Properties predicted by machine learning for real and hypothetical materials (not calculations).

With ML-r²SCAN+rVV10, we obtain for C$_{24}$H$_{23}$InO$_{5}$S (space group P1, triclinic) an electron effective mass along c of 6.9 m0.
With ML-r²SCAN+rVV10, we obtain for Bi$_{14}$PdBr$_{16}$ (space group P$\bar{1}$, triclinic) an electron effective mass along c of 1.40 m0.
With ML-r2SCAN meta-GGA, we obtain for AgYF$_{4}$ (space group Cmmm, orthorhombic) an electron effective mass along c of 0.64 m0.
With ML-r2SCAN meta-GGA, we obtain for LiTlCO$_{4}$ (space group P6$_{3}$, hexagonal) an electron effective mass along c of 0.60 m0.